Predictions of a model fitted to DFT for known or invented materials (not first-principles results).

crystal	space group	method	result
TiCu7Ta24O48	P1	ML-r2SCAN+U	magnetic moment 0.007 Bohr magnetons per atom
Bi4PdRh3	I-4m2	ML-r2SCAN meta-GGA	stiffness coefficient c66 34.6 GPa
Ce3Ni5Al19	Cmcm	ML-r2SCAN meta-GGA	A^U 0.078
MnCuRbS2	I-4m2	ML-r2SCAN meta-GGA	K/G 1.78